At the ML-r2SCAN level, the (010) face of CuNa2F4 (P21/c, No. 14) (from the bulk band edges) shows an ionization energy of 5.52 eV.

At the ML-r²SCAN+rVV10 level, the (001) face of Sn4H16I4N2O2Pb (P21/c, No. 14) (from the bulk band edges) shows an ionization energy of 5.27 eV.

At the ML-r2SCAN level, the (001) face of Na2TiB2O6 (C2/m, No. 12) (from the bulk band edges) shows an ionization energy of 4.35 eV.

According to ML-HSE06, the (110) face of CdH4P2O4 (C2/c, No. 15) (from the bulk band edges) has an ionization energy of 7.98 eV.

According to ML-HSE06, the (110) face of FeSi-type TcSi (from the bulk band edges) has an ionization energy of 5.40 eV.

At the ML-r²SCAN+U+rVV10 level, the (011) face of VSn2O4F (Pbca, No. 61) (from the bulk band edges) shows an ionization energy of 5.68 eV.

According to ML-r²SCAN+rVV10, the (100) face of LaSr3As3 (P213, No. 198) (from the bulk band edges) has an ionization energy of 3.57 eV.

According to ML-HSE06, the (0001) face of ZnCd3Cl8 (R-3m, No. 166) (from the bulk band edges) has an ionization energy of 8.63 eV.